Estimates, from a fitted model

For each compound: ML-estimated total thermal conductivity [W/(cm K)]; ML-estimated highest optical phonon frequency [cm-1]; ML-estimated shear modulus [GPa]
K$_{8}$SiTe$_{6}$: 0.0073, 326, 6.7
Nb$_{0.71}$Ge$_{0.29}$Se$_{2}$: 0.0192, 325, 26.5
ZnPr$_{38}$O$_{58}$: 0.0240, 494, 49.1
NiSnC2: 0.321, 999, 70
SrSe$_{3}$: 0.0116, 239, 21.6
Eu$_{8}$Ge$_{3}$Sb$_{5}$: 0.0123, 182, 26.1
Tl3Cr10Se19: 0.0138, 290, 27.3
PtSrSb: 0.168, 179, 28.9
CaAl1.96Cr0.04O4: 0.0442, 869, 47.1
ZnBa$_{3}$K$_{12}$P$_{2}$O$_{15}$: 0.0088, 879, 17.3
Bi$_{2}$SrLi$_{3}$: 0.0203, 330, 24.3
CdS$_{0.18}$Te$_{0.82}$: 0.0181, 267, 14.9
C$_{2}$Ca$_{0.9438}$Co$_{0.0602}$Fe$_{0.011}$Mg$_{0.982}$O$_{6}$Ru$_{0.003}$: 0.052, 1471, 47.9
Na$_{0.5}$Ag$_{0.5}$InSe$_{2}$: 0.0097, 231, 11.8
Ba3GaSb3: 0.0086, 184, 18.3
LaMnSeO: 0.0288, 429, 36.0
LaKGe$_{2}$O$_{6}$: 0.0217, 878, 39.3
AgGa$_{2}$: 0.60, 179, 21.6
Ga$_{5}$Bi$_{3}$O$_{12}$: 0.0395, 834, 54
PbV$_{10}$O$_{15}$: 0.0401, 697, 73
P63/m C3P4: 0.141, 1478, 8.7
Aea2 K$_{2}$Hg$_{3}$Pb$_{2}$O$_{8}$: 0.0153, 621, 19.2
Ho3Fe4PO13: 0.0350, 889, 67
In4GeSe4: 0.0097, 244, 17.2
Lu2GaN3: 0.053, 669, 90
Sn4Rh6SeS15: 0.0339, 381, 40.8
Yb4Ga3Ag3Te6S6: 0.0087, 318, 17.4
Bi$_{2}$B$_{5}$F$_{21}$: 0.0146, 1029, 13.9
Zn$_{3}$NdSb$_{3}$: 0.0192, 201, 28.2
Al2Hg2S5: 0.0122, 540, 20.3
In$_{4}$Ca$_{3}$S$_{8}$: 0.0199, 334, 22.0
BeGeP2: 0.56, 602, 67